Estimated by a model fitted to DFT

| crystal | space group | case | theory | remark | result |
|---|---|---|---|---|---|
| InGaZnO4 | P2/m | Ge on Zn's site next to Mg on Ga's site, an ordered alloy | ML-hybrid DFT (HSE06) | - | binding energy (positive if they attract) (Ge_Zn(+2) + Mg_Ga(-1) → Ge_Zn–Mg_Ga(+1)) 0.75 eV |
| orthorhombic HfO2 | #29 | complex formed by an interstitial H atom and Ti substituting for Hf | ML-estimated hybrid DFT (HSE06) | - | binding energy (positive if they attract) (Fermi level at the conduction band's bottom) -0.02 eV |
| α-quartz SiO2 | #154 | complex formed by Zr substituting for Si and Sb substituting for Si | ML-predicted hybrid DFT (HSE06) | - | binding energy (positive if they attract) (Sb_Si(-1) + Zr_Si(0) → Sb_Si–Zr_Si(-1)) 0.58 eV |
| zinc blende GaAs | - | complex formed by P substituting for Ga and B substituting for Ga | surrogate hybrid DFT (HSE06) | shallow levels aren't counted | transition level below conduction band (+2/+1) 0.59 eV |
| cubic InP | #216 | complex formed by an interstitial Be atom and I substituting for P | ML-hybrid DFT (HSE06) | - | binding energy (positive if they attract) (I_P(+2) + Be_i(+2) → I_P–Be_i(+4)) -1.41 eV |
| 2H-WSe2 | - | complex formed by an interstitial Cl atom and Ga substituting for W | ML-hybrid DFT (HSE06) | shallow levels aren't counted | transition level above valence band (0/-1) 0.23 eV |
| wurtzite AlN | #186 | complex formed by Mg substituting for Al and As substituting for N | surrogate hybrid DFT (HSE06) | shallow levels aren't counted | transition level below conduction band (+4/+3) 5.15 eV |
| cuprite (Cu2O) | - | complex formed by Ga substituting for Cu and Ca substituting for Cu | surrogate hybrid DFT (HSE06) | - | binding energy (positive if they attract) (between neutral defects) 0.31 eV |